crystal, functional, remark, effective work function [eV]
AlNb gate electrode on a-HfO2, ML-r2SCAN, a learned potential made the glass; this method failed a lab check, 3.59
Bi3Ti gate electrode on a-Al2O3, ML-r2SCAN, a learned potential made the glass; this method failed a lab check, 4.23